Surrogate-model predictions

Calculations on a nearest-neighbor pair of substitutional Y on the C sublattice and a Ga atom occupying a Si site in 4H-SiC with surrogate HSE06 yield a binding energy of the pair in charge state -1 of 0.45 eV.
With ML-estimated HSE06, we obtain for W at a Hf site beside P at a Hf site in monoclinic HfO2 (P21/c) (remark: shallow levels aren't counted) a transition level above valence band (+1/-1) of 4.04 eV.